Estimated by a model fitted to DFT

Compound; Space group; Case; Method; Migration barrier [eV]
SiC; P63mc, #186; tungsten hopping between interstitial positions, 4H, 1+ charge state; surrogate r²SCAN; 2.51